Surrogate-model predictions

* LiPb (10-11) [R-3m]/Co2Si (101) [Pnma] stack: ML-estimated r²SCAN+rVV10 separation work 2.24 J m⁻²
* SnS2 (0001) [P-3m1]/MgI2 (0001) [P-3m1] stack: ML-estimated r²SCAN+rVV10 separation work 0.2 J m⁻²
* Ga (001) [Cmce]/FeCo (110) [Pm-3m] stack: ML-estimated r²SCAN+rVV10 separation work 3.16 J m⁻²
* ScGe (001) [Cmcm]/La3TaO7 (110) [Cmcm] stack: ML-estimated r²SCAN+rVV10 (remark: this method failed a lab check: work of separation) separation work 1.47 J m⁻²